Neither calculated nor measured, every value below is a machine-learned model's estimate of what the named method would find. Some random noise has been added.

Estimated binding energy of the complex for neutral pair from neutral constituents (isolated defects minus complex) for interstitial Pd next to interstitial Pt in β-Ga2O3 (C2/m) (ML-HSE06): 1.82 eV.
Turning to a single As atom replacing S next to Re on the W sublattice in 1L-WS$_2$, the ML-HSE06 defect-pair binding energy (all species neutral, positive for attraction) amounts to about 1.52 eV.
[ML-HSE06] The pairing energy for neutral defects (positive = bound) for the complex formed by Zn at the Si position and interstitial N in ZrSiO4 (zirconium orthosilicate) (I4_1/amd) is about 3.72 eV.
For the binding energy (positive if they attract) (between neutral defects) of a complex of substitutional bromine on the arsenic site and substitutional yttrium on the indium site in CuAu-I ordered As2GaIn (modeled as an ordered alloy), ML-HSE06 yields 0.9 eV.
Applied to a Pt–Y defect pair (PtZn–YZn) in wurtzite zinc oxide (No. 186), ML-HSE06 gives the binding energy of the complex (neutral pair from neutral constituents, isolated defects minus complex) as about 1.54 eV.
The ML-HSE06 binding energy (positive if they attract) (between neutral defects) for a magnesium–chlorine defect pair (Mg_Zn–Cl_i) in wurtzite zinc oxide is 0.6 eV.
If ML-HSE06 is used for a pair made of H incorporated on the O sublattice and H incorporated on the O sublattice in A-lanthanum oxide, the resulting pairing energy (> 0 is attractive) for neutral pair from neutral constituents is 0.39 eV.
